Neural-network predictions (not simulated directly).

Q: What does ML-HSE06 + spin-orbit coupling give for In0.875Ga0.125As/In0.1875Al0.75Ga0.0625As0.5Sb0.5 on InP(001) (remark: this method failed a lab check)?
A: The ΔE_c (In0.1875Al0.75Ga0.0625As0.5Sb0.5 relative to In0.875Ga0.125As) is 1.16 eV.

Task: estimate the ML-HSE06 + spin-orbit coupling result for the Al0.125Ga0.875As0.75Sb0.25/Al0.0625Ga0.9375As0.1875Sb0.8125 interface on a (001) In0.1875Al0.8125As substrate (remark: this method failed a lab check).
Answer: ΔE_c (Al0.0625Ga0.9375As0.1875Sb0.8125 relative to Al0.125Ga0.875As0.75Sb0.25) 0.23 eV

Q: What does ML-HSE06 + spin-orbit coupling give for the AlAsP (81.25% P)/GaPSb (43.75% Sb) interface on a (001) Al0.0625Ga0.9375As substrate (remark: this method failed a lab check)?
A: The ΔE_c (GaP0.5625Sb0.4375 relative to AlAs0.1875P0.8125) is 0.63 eV.

Task: estimate the ML-HSE06 + spin-orbit coupling result for the ZnMgS (25% Zn)/ZnSSe (37.5% Se) interface on a (110) Ge substrate (remark: this method failed a lab check).
Answer: ΔE_c (ZnS0.625Se0.375 relative to Zn0.25Mg0.75S) -0.44 eV

Q: What does ML-HSE06 + spin-orbit coupling give for the Zn0.1875Mg0.8125S0.5625Se0.4375/SiSn (6.25% Sn) interface on a (001) Ge0.9Sn0.1 substrate (remark: this method failed a lab check)?
A: The ΔE_c (Si0.9375Sn0.0625 relative to Zn0.1875Mg0.8125S0.5625Se0.4375) is -0.80 eV.

Q: What does ML-HSE06 + spin-orbit coupling give for the In0.25Al0.25Ga0.5As0.25Sb0.75/Al0.125Ga0.875As0.25Sb0.75 interface on a (110) GaSb substrate (remark: this method failed a lab check)?
A: The ΔE_c (Al0.125Ga0.875As0.25Sb0.75 relative to In0.25Al0.25Ga0.5As0.25Sb0.75) is -0.18 eV.

Q: What does ML-HSE06 + spin-orbit coupling give for the SiGe (18.75% Ge)/Si interface on a (001) Si0.5Ge0.5 substrate (remark: this method failed a lab check)?
A: The ΔE_c (Si relative to Si0.8125Ge0.1875) is -0.15 eV.

Task: estimate the ML-HSE06 + spin-orbit coupling result for In0.5625Al0.1875Ga0.25As0.625P0.375/InP on InP(001) (remark: this method failed a lab check).
Answer: ΔE_c (InP relative to In0.5625Al0.1875Ga0.25As0.625P0.375) -0.02 eV

Q: What does ML-HSE06 + spin-orbit coupling give for the AlP/AlAsP (6.25% P) interface on a (001) ZnSe0.875Te0.125 substrate (remark: this method failed a lab check)?
A: The ΔE_c (AlAs0.9375P0.0625 relative to AlP) is 0.41 eV.

Q: What does ML-HSE06 + spin-orbit coupling give for the CdZnO (12.5% Cd)/AlGaN (62.5% Al) interface on a (0001) GaN substrate (remark: this method failed a lab check)?
A: The ΔE_c (Al0.625Ga0.375N relative to Cd0.125Zn0.875O) is 1.44 eV.

Q: What does ML-HSE06 + spin-orbit coupling give for the InGaAs (62.5% In)/GaAsP (18.75% P) interface on a (110) MgS substrate (remark: this method failed a lab check)?
A: The ΔE_c (GaAs0.8125P0.1875 relative to In0.625Ga0.375As) is 0.48 eV.

Task: estimate the ML-HSE06 + spin-orbit coupling result for the GaSb/InAlAs (37.5% In) interface on a (001) In0.5Ga0.5Sb substrate (remark: this method failed a lab check).
Answer: ΔE_c (In0.375Al0.625As relative to GaSb) -0.11 eV

Q: What does ML-HSE06 + spin-orbit coupling give for the Ge/SiGe (28.125% Ge) interface on a (110) Si substrate (remark: this method failed a lab check)?
A: The ΔE_c (Si0.71875Ge0.28125 relative to Ge) is -0.08 eV.

Q: What does ML-HSE06 + spin-orbit coupling give for the ZnCdSe (31.25% Zn)/GaAsP (43.75% P) interface on a (001) InP substrate (remark: this method failed a lab check)?
A: The ΔE_c (GaAs0.5625P0.4375 relative to Zn0.3125Cd0.6875Se) is 0.35 eV.

Task: estimate the ML-HSE06 + spin-orbit coupling result for the ZnO/AlGaN (93.75% Al) interface on a (0001) GaN substrate (remark: this method failed a lab check).
Answer: ΔE_c (Al0.9375Ga0.0625N relative to ZnO) 1.60 eV

Q: What does ML-HSE06 + spin-orbit coupling give for the GaAs/In0.75Ga0.25As0.25P0.75 interface on a (001) In0.275Al0.725As substrate (remark: this method failed a lab check)?
A: The ΔE_c (In0.75Ga0.25As0.25P0.75 relative to GaAs) is -0.06 eV.

Task: estimate the ML-HSE06 + spin-orbit coupling result for In0.125Ga0.875As/InSb0.0625P0.9375 on GaAs(001) (remark: this method failed a lab check).
Answer: ΔE_c (InSb0.0625P0.9375 relative to In0.125Ga0.875As) -0.03 eV

Q: What does ML-HSE06 + spin-orbit coupling give for the GaAs/HgZnS (43.75% Hg) interface on a (001) GaAs substrate (remark: this method failed a lab check)?
A: The ΔE_c (Hg0.4375Zn0.5625S relative to GaAs) is -0.63 eV.

Q: What does ML-HSE06 + spin-orbit coupling give for the InAsP (93.75% P)/InGaAs (18.75% In) interface on a (110) InP substrate (remark: this method failed a lab check)?
A: The ΔE_c (In0.1875Ga0.8125As relative to InAs0.0625P0.9375) is -0.32 eV.

Q: What does ML-HSE06 + spin-orbit coupling give for ZnS0.625Te0.375/Si0.71875Ge0.28125 on Si(001) (remark: this method failed a lab check)?
A: The ΔE_c (Si0.71875Ge0.28125 relative to ZnS0.625Te0.375) is -0.31 eV.

Q: What does ML-HSE06 + spin-orbit coupling give for InP/GaP on AlP(001) (remark: this method failed a lab check)?
A: The ΔE_c (GaP relative to InP) is 0.43 eV.

Q: What does ML-HSE06 + spin-orbit coupling give for In0.1875Al0.75Ga0.0625P/Al0.0625Ga0.9375As0.75Sb0.25 on GaAs(001) (remark: this method failed a lab check)?
A: The ΔE_c (Al0.0625Ga0.9375As0.75Sb0.25 relative to In0.1875Al0.75Ga0.0625P) is 0.21 eV.

Q: What does ML-HSE06 + spin-orbit coupling give for ZnS0.6875Te0.3125/GaP on GaAs(001) (remark: this method failed a lab check)?
A: The ΔE_c (GaP relative to ZnS0.6875Te0.3125) is -0.13 eV.

Q: What does ML-HSE06 + spin-orbit coupling give for the InGaAs (62.5% In)/In0.5Ga0.5P0.625Sb0.375 interface on a (110) InP substrate (remark: this method failed a lab check)?
A: The ΔE_c (In0.5Ga0.5P0.625Sb0.375 relative to In0.625Ga0.375As) is 0.52 eV.

Q: What does ML-HSE06 + spin-orbit coupling give for the SiGe (68.75% Ge)/SiGe (25% Ge) interface on a (001) Si0.75Ge0.25 substrate (remark: this method failed a lab check)?
A: The ΔE_c (Si0.75Ge0.25 relative to Si0.3125Ge0.6875) is -0.20 eV.

Task: estimate the ML-HSE06 + spin-orbit coupling result for the In0.25Ga0.75As0.125P0.875/AlGaAs (25% Al) interface on a (110) GaAs substrate (remark: this method failed a lab check).
Answer: ΔE_c (Al0.25Ga0.75As relative to In0.25Ga0.75As0.125P0.875) 0.00 eV

Task: estimate the ML-HSE06 + spin-orbit coupling result for the InAsP (75% P)/In0.0625Ga0.9375As0.25Sb0.75 interface on a (001) GaAs0.3125Sb0.6875 substrate (remark: this method failed a lab check).
Answer: ΔE_c (In0.0625Ga0.9375As0.25Sb0.75 relative to InAs0.25P0.75) 0.32 eV

Q: What does ML-HSE06 + spin-orbit coupling give for the InGaSb (25% In)/InAsP (37.5% P) interface on a (110) GaAs substrate (remark: this method failed a lab check)?
A: The ΔE_c (InAs0.625P0.375 relative to In0.25Ga0.75Sb) is -0.16 eV.

Task: estimate the ML-HSE06 + spin-orbit coupling result for the AlGaAs (75% Al)/AlGaAs (62.5% Al) interface on a (001) GaAs substrate (remark: this method failed a lab check).
Answer: ΔE_c (Al0.625Ga0.375As relative to Al0.75Ga0.25As) 0.07 eV

Q: What does ML-HSE06 + spin-orbit coupling give for the In0.8125Al0.1875As0.5P0.5/InAlAs (31.25% In) interface on a (001) In0.25Al0.75As substrate (remark: this method failed a lab check)?
A: The ΔE_c (In0.3125Al0.6875As relative to In0.8125Al0.1875As0.5P0.5) is 0.51 eV.

Q: What does ML-HSE06 + spin-orbit coupling give for the In0.1875Al0.375Ga0.4375P/In0.125Ga0.875As0.6875Sb0.3125 interface on a (001) GaAs substrate (remark: this method failed a lab check)?
A: The ΔE_c (In0.125Ga0.875As0.6875Sb0.3125 relative to In0.1875Al0.375Ga0.4375P) is -0.09 eV.

Task: estimate the ML-HSE06 + spin-orbit coupling result for the In0.1875Al0.8125As0.6875P0.3125/InAlP (31.25% In) interface on a (001) In0.5625Al0.4375P substrate (remark: this method failed a lab check).
Answer: ΔE_c (In0.3125Al0.6875P relative to In0.1875Al0.8125As0.6875P0.3125) -0.15 eV